SrAl₂HfO₆ [R3, No. 146] by ML-r2SCAN shifted to the HSE06 gap → refractive index for 589 nm light polarised normal to the c axis 1.90
SrAs [P-6m2] by ML-r2SCAN+rVV10 shifted to the HSE06 gap → refractive index for 589 nm light polarised normal to the c axis 2.74
Nd₂Mo₂O₇ [I4₁/a, No. 88] by ML-r2SCAN+U shifted to the HSE06 gap → refractive index for 589 nm light polarised normal to the c axis 2.34
Li4Pu2Bi2Br3F9 [R3] by ML-r2SCAN+rVV10 shifted to the HSE06 gap → refractive index for 589 nm light polarised normal to the c axis 1.98
Tl₆SeBr₄ [P4/mnc, No. 128] by ML-r2SCAN+rVV10 shifted to the HSE06 gap → refractive index for 589 nm light polarised normal to the c axis 2.95
AcNbO4 [I41/amd] by ML-r2SCAN shifted to the HSE06 gap → refractive index for 589 nm light polarised normal to the c axis 1.88
Ba2Gd3AlB4O14 [R32] by ML-r2SCAN shifted to the HSE06 gap → refractive index for 589 nm light polarised normal to the c axis 1.78
Rb4SbO5 [R3m] by ML-r2SCAN shifted to the HSE06 gap → refractive index for 589 nm light polarised normal to the c axis 1.76
Zn₂ScNbO₆ [R3, No. 146] by ML-r2SCAN+U shifted to the HSE06 gap → refractive index for 589 nm light polarised normal to the c axis 2.20
CdHgSeS [R3m] by ML-r2SCAN shifted to the HSE06 gap → refractive index for 589 nm light polarised normal to the c axis 2.72
MgCo₂V₂O₈ [I4₁cd, No. 110] by ML-r2SCAN+U shifted to the HSE06 gap → refractive index for 589 nm light polarised normal to the c axis 2.20
K5HCl4 [I4/mmm] by ML-r2SCAN+rVV10 shifted to the HSE06 gap → refractive index for 589 nm light polarised normal to the c axis 1.55
LiNiAlF6 [P312] by ML-r2SCAN+U shifted to the HSE06 gap → refractive index for 589 nm light polarised normal to the c axis 1.44
C₈H₂₄F₆P₂Pt [R3̄, No. 148] by ML-r2SCAN+rVV10 shifted to the HSE06 gap → refractive index for 589 nm light polarised normal to the c axis 1.64
PbZrTiSnO₆ [R3m, No. 160] by ML-r2SCAN shifted to the HSE06 gap → refractive index for 589 nm light polarised normal to the c axis 2.51
KGe [I4₁/acd, No. 142] by ML-r2SCAN shifted to the HSE06 gap → refractive index for 589 nm light polarised normal to the c axis 4.03
CdZnSeS [R3m] by ML-r2SCAN shifted to the HSE06 gap → refractive index for 589 nm light polarised normal to the c axis 2.59
Na₈Li₄Th₃Mo₁₂O₄₈ [R3, No. 146] by ML-r2SCAN shifted to the HSE06 gap → refractive index for 589 nm light polarised normal to the c axis 1.94
TlGaCu₂F₈ [I422, No. 97] by ML-r2SCAN shifted to the HSE06 gap → refractive index for 589 nm light polarised normal to the c axis 1.62
LuBi₂O₄At [P4/mmm, No. 123] by ML-r2SCAN shifted to the HSE06 gap + SOC → refractive index for 589 nm light polarised normal to the c axis 2.99
Sc4Ag3AuSe8 [R-3m] by ML-r2SCAN shifted to the HSE06 gap → refractive index for 589 nm light polarised normal to the c axis 3.73
Bi6MgTe10 [R-3m] by ML-r2SCAN+rVV10 shifted to the HSE06 gap → refractive index for 589 nm light polarised normal to the c axis 6.59
Sr3PdSn2O9 [P-3m1] by ML-r2SCAN shifted to the HSE06 gap → refractive index for 589 nm light polarised normal to the c axis 2.45
FeBr₃ [R3̄, No. 148] by ML-r2SCAN+U+rVV10 shifted to the HSE06 gap → refractive index for 589 nm light polarised normal to the c axis 2.74